Formula & Theory & Remark & Interfacial work of separation [J m⁻²] \\
\hline
Tm₂O₂S(011̄1) [P3̄m1]/CuAlSe₂(101) [I4̄2d] stack & ML-r2SCAN+rVV10 & this method failed a lab check & 0.70 \\
WC(112̄0) [P6̄m2]/YbMg(111) [Pm3̄m] stack & ML-r2SCAN+rVV10 & this method failed a lab check & 3.17 \\
Sr₂GeSe₄(010) [Ama2]/YScO₃(001) [Pnma] stack & ML-r2SCAN+rVV10 & this method failed a lab check & 0.86 \\
RbO(011) [Immm]/Ir₂P(100) [Fm3̄m] stack & ML-r2SCAN+rVV10 & this method failed a lab check & 0.77 \\